Surrogate-model predictions

Task: estimate the ML-estimated HSE06 result for the nearest-neighbour configuration of one Si atom in place of a host In atom and Mo on the In sublattice in bixbyite In2O3 [Ia-3] (remark: shallow levels aren't counted).
Answer: thermodynamic +3/+2 level above the valence band 2.28 eV